Neural-network predictions for materials that may not exist (not calculations)

We ran ML-r²SCAN on the Ag-Au-In compound Ag3Au5In (C2/m, #12) and found that its predicted band-gap energy is 0.00 eV.

When PbPtS (P4mm) is calculated with ML-r2SCAN+rVV10, the shear modulus is 37.7 GPa.